Q: What does ML-r²SCAN give for Y₃CrSe₆ (space group #58)?
A: The electron density of states mass is 0.49 m_e.

Task: estimate the ML-r²SCAN result for a neutral O vacancy in Bi4Zr3O12 (space group Pc) (O-rich).
Answer: change of net moment 0.00 μB

Task: estimate the ML-HSE06 result for CaNd₂O₄ (space group #62).
Answer: birefringence 0.054

Q: What does ML-GW (G0W0 from r²SCAN) give for Au₂CdSiS₄ (space group #121)?
A: The estimated least direct gap with spin-orbit coupling is 1.68 eV.

Q: What does ML-r²SCAN shifted to the HSE06 gap+SOC give for LiPaN2 (space group I41/amd)?
A: The birefringence at long wavelengths is 0.063.

Q: What does ML-r²SCAN give for La₂Cu₄Al₃Si (space group #115) (remark: probably metallic, and in good metals electrons carry most of the heat)?
A: The minimum lattice thermal conductivity is 0.84 W/(m K).

Q: What does ML-r²SCAN shifted to the HSE06 gap give for KNpTaO6 (space group Imma)?
A: The refractive index at 589 nm is 2.10.

Task: estimate the ML-r²SCAN+rVV10 result for Pb(001)/rock salt-structured NaCl(001).
Answer: spacing 3.64 Å